A fitted model's guesses for possibly hypothetical materials

| compound | theory | conduction offset (film less substrate) [eV] |
|---|---|---|
| orthorhombic SiS2(100)/cubic BeSe(110) | ML-r2SCAN+rVV10 with HSE06 band edges | -0.03 |